Estimates, from a fitted model

# ML-estimated lattice part of the thermal conductivity [W/(m K)]
Na2Si2Zn3S8 = 1.99
Cu0.9Ag0.1InTe2 = 3.02
Ca2Zn2P3 = 3.40
Na5In2Sb6 = 0.65
Te0.95Ge0.05 = 0.76
Ti3Pd0.81Au0.19 = 6.9
BaYb2Bi2 = 1.68
SrCuGe (P63/mmc, No. 194) = 3.51
CsAs2PSe5 = 0.51
Li4RhCl4 = 1.94
MnGe2 = 3.42
Ni0.3Mg2.7Sb1.5Bi0.49Te0.01 = 1.27
Ba3AlSb3 = 0.86
ZnAl0.8Ga0.2PSe = 12.1
YbMo3S4 = 4.07
SrTb2Te4 = 1.64
Ba0.92Li3.4K0.6Sb12.04 (Im-3, No. 204) = 0.84
SrYbFe = 2.99
Sr2Cr = 2.54
Ce4SnSb2 = 2.00
Si0.97RuC0.03 = 10.8
Cs6Ca3Cd6Sb8 = 0.63
Cr0.81Co0.5Rh0.5As = 4.18
TiFe2F = 10.9